# Estimates from a network trained on simulations for possibly hypothetical materials (not calculations)

When trigonal AcGeSO6 in P312 is calculated with ML-r2SCAN+U shifted to the HSE06 gap, the estimated E_onset − Eg is 0.311 eV.
When trigonal Bi2FeFr3O6 in P-3m1 is calculated with ML-r2SCAN+rVV10 shifted to the HSE06 gap, the estimated E_onset − Eg is 0.108 eV.
When cubic GdAgK2Cl6 in Fm-3m is calculated with ML-r2SCAN+rVV10 shifted to the HSE06 gap, the estimated E_onset − Eg is 0.221 eV.
When orthorhombic HgErRbTe3 in Cmcm is calculated with ML-r2SCAN+rVV10 shifted to the HSE06 gap (remark: 4f levels left out), the estimated E_onset − Eg is 0.135 eV.
We ran ML-r2SCAN shifted to the HSE06 gap on Ca2WO5 in Pnma and found that its estimated E_onset − Eg is 0.222 eV.
We ran ML-r2SCAN+U shifted to the HSE06 gap on hexagonal Mo3ZnCdO8 in P6_3mc and found that its estimated E_onset − Eg is 0.052 eV.
When hexagonal LaNHBr in P6_3mc is calculated with ML-r2SCAN+rVV10 shifted to the HSE06 gap, the estimated E_onset − Eg is 0.206 eV.
When rhombohedral Ti3Mg2O8 in R-3m is calculated with ML-r2SCAN shifted to the HSE06 gap, the estimated E_onset − Eg is 0.284 eV.
When orthorhombic TaGaSr4O8 in Cmmm is calculated with ML-r2SCAN shifted to the HSE06 gap, the estimated E_onset − Eg is 0.352 eV.
We ran ML-r2SCAN shifted to the HSE06 gap+SOC on trigonal ordered Sr0.5Ca1.5BiH in P-3m1 and found that its estimated E_onset − Eg is 0.552 eV.
We ran ML-r2SCAN+rVV10 shifted to the HSE06 gap on monoclinic C8F4Cl6 in C2/c and found that its estimated E_onset − Eg is 0.173 eV.
We ran ML-r2SCAN shifted to the HSE06 gap on monoclinic Ni2Bi2S5 in C2/m and found that its estimated E_onset − Eg is 0.266 eV.
We ran ML-r2SCAN+rVV10 shifted to the HSE06 gap on triclinic AlHg2TlBr4 in P1 and found that its estimated E_onset − Eg is 0.272 eV.
When monoclinic S9H9F3N4O4 in C2/m is calculated with ML-r2SCAN+rVV10 shifted to the HSE06 gap, the estimated E_onset − Eg is 0.065 eV.
We ran ML-r2SCAN+rVV10 shifted to the HSE06 gap on trigonal ordered Mg0.5Zn0.5SiP2 in P3m1 and found that its estimated E_onset − Eg is 0.893 eV.
When rhombohedral TlKO2 in R-3m is calculated with ML-r2SCAN shifted to the HSE06 gap, the estimated E_onset − Eg is 0.511 eV.
When triclinic MoBi2Ag2PaO9 in P-1 is calculated with ML-r2SCAN shifted to the HSE06 gap, the estimated E_onset − Eg is 0.222 eV.
When monoclinic CeTl3Ge2Te6 in C2/m is calculated with ML-r2SCAN+rVV10 shifted to the HSE06 gap, the estimated E_onset − Eg is 0.361 eV.
We ran ML-r2SCAN+rVV10 shifted to the HSE06 gap on tetragonal U3Li6Na3K6Se20 in P-4 and found that its estimated E_onset − Eg is 0.135 eV.
We ran ML-r2SCAN shifted to the HSE06 gap on triclinic Hf7AgSrO16 in P1 and found that its estimated E_onset − Eg is 0.087 eV.
We ran ML-r2SCAN shifted to the HSE06 gap on Sc(SeO4)F in C2/m and found that its estimated E_onset − Eg is 0.206 eV.
When monoclinic Zn3Ca6As2P3N in P2_1/m is calculated with ML-r2SCAN+rVV10 shifted to the HSE06 gap, the estimated E_onset − Eg is 0.632 eV.
We ran ML-r2SCAN shifted to the HSE06 gap on monoclinic Mg2CSbO6 in P2_1/c and found that its estimated E_onset − Eg is 0.196 eV.
When CaB3O4(OH)3·H2O in P21/c is calculated with ML-r2SCAN shifted to the HSE06 gap, the estimated E_onset − Eg is 0.537 eV.
We ran ML-r2SCAN shifted to the HSE06 gap on CaHfN2 in R-3m and found that its estimated E_onset − Eg is 0.979 eV.
When orthorhombic CdBa2Te2S in Cmc2_1 is calculated with ML-r2SCAN+rVV10 shifted to the HSE06 gap, the estimated E_onset − Eg is 0.214 eV.
When orthorhombic PdLiSbSe3 in P2_12_12_1 is calculated with ML-r2SCAN shifted to the HSE06 gap, the estimated E_onset − Eg is 0.187 eV.
We ran ML-r2SCAN+rVV10 shifted to the HSE06 gap on rhombohedral ScLiSe2 in R-3m and found that its estimated E_onset − Eg is 1.125 eV.
We ran ML-r2SCAN shifted to the HSE06 gap on orthorhombic BiGd3O6 in Cmc2_1 and found that its estimated E_onset − Eg is 0.167 eV.
We ran ML-r2SCAN shifted to the HSE06 gap on trigonal RuAlF6 in P312 and found that its estimated E_onset − Eg is 0.057 eV.
When tetragonal RuNa2F6 in P4_2/mnm is calculated with ML-r2SCAN shifted to the HSE06 gap, the estimated E_onset − Eg is 0.767 eV.
When K2NiF4-type CoLaSrO4 in I4mm is calculated with ML-r2SCAN+U shifted to the HSE06 gap, the estimated E_onset − Eg is 0.335 eV.